Machine-learning estimates, not calculations

| crystal | functional | work of separation [J/m²] |
|---|---|---|
| P6222 NbGe2(0001) on R-3m Bi3Se4(0001) | ML-r²SCAN+rVV10 | 1.33 |
| LiCoO₂(0001) with a CsPbF₃(110) overlayer | ML-r²SCAN+rVV10 | 0.49 |
| Ca₄Bi₂O(001) with a LiO(10-12) overlayer | ML-r²SCAN+rVV10 | 1.36 |
| TiSi(001) with a NbAu₂(10-10) overlayer | ML-r²SCAN+rVV10 | 3.68 |